Q: What does ML-HSE06 hybrid DFT give for CoLa2Se4 (Fd-3m)?
A: The estimated smallest direct gap is 2.01 eV.

Q: What does ML-r2SCAN meta-GGA give for La2Ru4GaP3 (P-4m2)?
A: The −ε′/ε″ (633 nm) is 0.00.

Q: What does ML-r²SCAN+rVV10 and r²SCAN give for Ca3As2P (P-62m)?
A: The magnitude of dh is 0.00 pC/N.

Task: estimate the ML-r2SCAN meta-GGA result for K9SiW9N21 (I41).
Answer: average volume per atom 18.6 Å³/atom